1. C₁₈H₁₆Cl₂N₂O₂ (P1̄, #2): ML-r²SCAN+rVV10 shifted to the HSE06 gap limiting efficiency of a 0.5-micrometre-thick solar cell based on the direct absorption spectrum 0 %
2. Pb₂SrCl₆ (P4₂/mnm, #136): ML-r²SCAN+rVV10 shifted to the HSE06 gap limiting efficiency of a 0.5-micrometre-thick solar cell based on the direct absorption spectrum 0 %
3. UKO₃F (P2₁/m, #11): ML-r²SCAN shifted to the HSE06 gap limiting efficiency of a 0.5-micrometre-thick solar cell based on the direct absorption spectrum 0 %
4. IrAsS (P2₁/c, #14): ML-r²SCAN shifted to the HSE06 gap limiting efficiency of a 0.5-micrometre-thick solar cell based on the direct absorption spectrum 10 %
5. Be4BPS4 (Pmn21): ML-r²SCAN shifted to the HSE06 gap limiting efficiency of a 0.5-micrometre-thick solar cell based on the direct absorption spectrum 0 %
6. V₆TaSi₂O₁₂ (P2₁, #4): ML-r²SCAN shifted to the HSE06 gap limiting efficiency of a 0.5-micrometre-thick solar cell based on the direct absorption spectrum 19 %
7. AuFe₂La₂Cs₄O₁₈ (P4/nmm, #129): ML-r²SCAN+U shifted to the HSE06 gap limiting efficiency of a 0.5-micrometre-thick solar cell based on the direct absorption spectrum 15 %
8. MoCa₂Na₃S₆ (C2/m, #12): ML-r²SCAN+U shifted to the HSE06 gap limiting efficiency of a 0.5-micrometre-thick solar cell based on the direct absorption spectrum 27 %
9. ZrLi₂N₂ (Pmmn, #59): ML-r²SCAN+rVV10 shifted to the HSE06 gap limiting efficiency of a 0.5-micrometre-thick solar cell based on the direct absorption spectrum 5 %
10. V₂Mn₂CsO₇Cl (Pma2, #28): ML-r²SCAN+U shifted to the HSE06 gap limiting efficiency of a 0.5-micrometre-thick solar cell based on the direct absorption spectrum 3 %
11. SnBaLi₂SeS₃ (Cm, #8): ML-r²SCAN shifted to the HSE06 gap limiting efficiency of a 0.5-micrometre-thick solar cell based on the direct absorption spectrum 1 %
12. K2WSe4 (Pnma): ML-r²SCAN+rVV10 shifted to the HSE06 gap limiting efficiency of a 0.5-micrometre-thick solar cell based on the direct absorption spectrum 20 %
13. MoNd₂O₆ (I4₁/acd, #142): ML-r²SCAN shifted to the HSE06 gap limiting efficiency of a 0.5-micrometre-thick solar cell based on the direct absorption spectrum 0 %
14. Ga₂BeSiN₄ (C222₁, #20): ML-r²SCAN shifted to the HSE06 gap limiting efficiency of a 0.5-micrometre-thick solar cell based on the direct absorption spectrum 0 %
15. NiNa₂CsO₂ (I4/mmm, #139): ML-r²SCAN shifted to the HSE06 gap limiting efficiency of a 0.5-micrometre-thick solar cell based on the direct absorption spectrum 3 %
16. In₃PbK₃Br₈ (C2/c, #15): ML-r²SCAN shifted to the HSE06 gap+SOC limiting efficiency of a 0.5-micrometre-thick solar cell based on the direct absorption spectrum 6 %
17. Rb3Li2NpO6 (C2/m): ML-r²SCAN shifted to the HSE06 gap limiting efficiency of a 0.5-micrometre-thick solar cell based on the direct absorption spectrum 1 %
18. Be3CuPtO6 (C2/c): ML-r²SCAN shifted to the HSE06 gap limiting efficiency of a 0.5-micrometre-thick solar cell based on the direct absorption spectrum 1 %
19. CuLiTe (F4̄3m, #216): ML-r²SCAN shifted to the HSE06 gap+SOC limiting efficiency of a 0.5-micrometre-thick solar cell based on the direct absorption spectrum 24 %
20. InNa₅Cl₈ (Cmmm, #65): ML-r²SCAN+rVV10 shifted to the HSE06 gap limiting efficiency of a 0.5-micrometre-thick solar cell based on the direct absorption spectrum 0 %
21. MnAgSr₂F₈ (P1̄, #2): ML-r²SCAN shifted to the HSE06 gap limiting efficiency of a 0.5-micrometre-thick solar cell based on the direct absorption spectrum 0 %
22. BiYBa₂O₆ (C2/m, #12): ML-r²SCAN shifted to the HSE06 gap limiting efficiency of a 0.5-micrometre-thick solar cell based on the direct absorption spectrum 0 %
23. AlInSe2O8 (C2/c): ML-r²SCAN shifted to the HSE06 gap limiting efficiency of a 0.5-micrometre-thick solar cell based on the direct absorption spectrum 0 %
24. BeAgF₃ (C2/m, #12): ML-r²SCAN shifted to the HSE06 gap limiting efficiency of a 0.5-micrometre-thick solar cell based on the direct absorption spectrum 0 %
25. PdCS (Pca2₁, #29): ML-r²SCAN shifted to the HSE06 gap limiting efficiency of a 0.5-micrometre-thick solar cell based on the direct absorption spectrum 17 %
26. RhGdCu₃O₆ (R3̄c, #167): ML-r²SCAN shifted to the HSE06 gap limiting efficiency of a 0.5-micrometre-thick solar cell based on the direct absorption spectrum 13 %
27. Pu₃LaRb₄O₁₂ (Im3̄m, #229): ML-r²SCAN shifted to the HSE06 gap limiting efficiency of a 0.5-micrometre-thick solar cell based on the direct absorption spectrum 11 %
28. CaHg2F6 (P-31m): ML-r²SCAN shifted to the HSE06 gap limiting efficiency of a 0.5-micrometre-thick solar cell based on the direct absorption spectrum 0 %
29. RhCu₂FeF₁₀ (C2/c, #15): ML-r²SCAN+rVV10 shifted to the HSE06 gap limiting efficiency of a 0.5-micrometre-thick solar cell based on the direct absorption spectrum 3 %
30. Ba(OH)2 (P21/c): ML-r²SCAN shifted to the HSE06 gap limiting efficiency of a 0.5-micrometre-thick solar cell based on the direct absorption spectrum 0 %
31. Bi₃GdS₆ (P2₁/m, #11): ML-r²SCAN shifted to the HSE06 gap limiting efficiency of a 0.5-micrometre-thick solar cell based on the direct absorption spectrum 18 %
32. MgGeAsP (Cc, #9): ML-r²SCAN shifted to the HSE06 gap limiting efficiency of a 0.5-micrometre-thick solar cell based on the direct absorption spectrum 18 %